Surrogate-model predictions

Th(100) (Fm-3m) deposited on HfO2(100) (Pca21); ML-predicted r²SCAN+rVV10 (remark: this method failed a lab check: work of separation); work of separation per unit area: 2.23 J m⁻²